Estimates for ideal, clean interfaces

compound; functional; remark; work of separation W_sep [J/m²]
Fm-3m NdSe(100) on a F-43m CdS(110) substrate; estimated r2SCAN+rVV10; this method failed a lab check: work of separation; 0.95
Fm-3m PrH2(110) on F-43m ErNiSb(110); estimated r2SCAN+rVV10; this method failed a lab check: work of separation; 1.55